It is known that the lanthanum iridium phosphide LaIr3P has an ML-estimated elastic constant C11 of 346 GPa.
Hint: the zinc magnesium indium selenide Zn0.9Mg0.1In2Se4 has an ML-estimated direct bandgap of 2.2 electron volts.